These calculated values have been blurred a little, so none is exact

Within approximate HSE06, Ga on Zn's site next to interstitial H in wurtzite ZnO (P63mc) (remark: at or just beyond a band edge in HSE06) is found to have a transition level above valence band (+2/0) of 2.49 eV. Within approximate HSE06, a complex of an extra H atom between lattice sites and La at a site normally held by Hf at nearest-neighbour separation in monoclinic HfO2 (remark: the host may rearrange around La_Hf–H_i(+2)) is found to have an energy of the +2/+1 transition above the valence band top of 0.01 eV. Within approximate HSE06, carbon at a gallium site paired with substitutional zinc on the gallium sublattice in wurtzite GaN is found to have a neutral binding energy of 3.45 eV. A nearest-neighbor pair of a vacant O site and F at an O site in quartz-type GeO2 was studied in approximate HSE06 (remark: F_O–v_O(+3) may not be converged), where its transition level above valence band (+3/+1) equals 2.38 eV. A single Ga atom replacing Al adjacent to substitutional Ca on the Al site in alpha-Al2O3 (R-3c) was studied in approximate HSE06 (remark: some electrons of Ca_Al–Ga_Al(-3) may be the host's own), where its transition level above valence band (-1/-3) equals 7.67 eV. Within approximate r2SCAN, the +2 state of Ca_i in zinc-blende ZnSe is found to have a migration barrier (in all three dimensions) of 0.71 eV. Pt_i in charge state +2 in MgO (rock-salt) was studied in approximate r2SCAN, where its rate-limiting migration barrier (in all three dimensions) equals 0.87 eV. Within approximate HSE06, Si substituting for Ga directly beside a single In atom replacing Ga in zinc-blende GaAs is found to have a complex binding energy with E_F at mid-gap of -0.07 eV. Within approximate HSE06, a complex of the Si-on-Ga substitution and N at a site normally held by O at nearest-neighbour separation in crystalline InGaZnO4, with Ga and Zn ordered in rows (remark: the host may rearrange around N_O(+2)) is found to have an energy gain upon N_O(+2) + Si_Ga(+1) → N_O–Si_Ga(+3) of -0.71 eV. As in interstitial configuration in charge state +3 in SiC (4H) was studied in approximate HSE06, where its kinetic barrier to long-range diffusion (within the (0 0 1) plane) equals 2.01 eV. The Mg_In substitutional defect with Mg substituting for In as its nearest neighbour in bixbyite In2O3 was studied in approximate HSE06 (remark: the host may rearrange around Mg_In–Mg_In(+1)), where its ε(+1/0) above the valence band maximum equals 0.49 eV. Within approximate HSE06, the 1NN complex of a single Sn atom replacing Si with N at a site normally held by O in low quartz (SiO2) is found to have a binding energy of the complex formed via N_O(-1) + Sn_Si(0) → N_O–Sn_Si(-1) of 0.84 eV. Within approximate r2SCAN, Hf migration by the vacancy mechanism in TiO2 (P42/mnm) (rutile, on Ti's site, paired with a vacancy of Ti, charge -4) is found to have a hopping barrier for long-range diffusion (along [0 0 1]) of 2.8 eV. Mg on Al's site next to a vacancy of Al in wurtzite AlN was studied in approximate HSE06 (remark: Mg_Al–v_Al can rearrange into a lower defect), where its transition level above valence band (-2/-3) equals 3.1 eV. Pd(Ti) diffusing via V(Ti) in TiSi2 (Fddd) (C54) was studied in approximate r2SCAN, where its activation energy for migration (in all three dimensions) equals 4.08 eV. Mg on B's site next to S on N's site in cubic BN was studied in approximate HSE06, where its fixed-charge binding energy (q = 0) equals 0.65 eV. Within approximate HSE06, substitutional Sn on the Si site next to one Sn atom in place of a host Si atom in c-Si is found to have a binding energy for E_F pinned at the conduction band's bottom of -0.11 eV. Within approximate HSE06, a complex of Te substituting for P and one H atom in an interstitial position at nearest-neighbour separation in zinc-blende GaP (remark: Te_P–H_i(+2) is lower with its parts further apart) is found to have a thermodynamic +2/0 level above the valence band of 0.18 eV. Within approximate HSE06, the Ga-on-Si substitution as a nearest neighbour of P on the Ge sublattice in SiGe, ordered as zinc blende (the real alloy is random) is found to have an energy gain upon Ga_Si(-1) + P_Ge(+1) → Ga_Si–P_Ge(0) of 0.82 eV. Within approximate HSE06, the S vacancy in 2H-MoS2 (P63/mmc) is found to have a 0/-1 thermodynamic level (from VBM) of 0.74 eV. As_i^-1 in ZrSiO4 (zircon-type) was studied in approximate r2SCAN, where its migration energy (along [0 0 1]) equals 0.07 eV. A vacant O site in the first coordination shell of one Sc atom in place of a host Hf atom in HfZrO4 (Pc) (an ordered alloy) was studied in approximate HSE06, where its (0/-1) level measured from the valence band maximum equals 4.03 eV. Within approximate DFT (r2SCAN), vanadium diffusing interstitially in rutile SnO2 (+4 charge state, unpaired electrons: 1) is found to have a migration barrier Em in the [0 0 1] direction of 0.74 eV. N occupying one O site immediately neighbouring one Hf atom in place of a host Al atom in rhombohedral perovskite LaAlO3 was studied in approximate HSE06 (remark: Hf_Al–N_O(+4) has rearranged away from the named sites; Hf_Al–N_O(+4) may not be converged), where its charge-conserving binding energy for Hf_Al(+1) + N_O(+3) → Hf_Al–N_O(+4) equals -0.33 eV.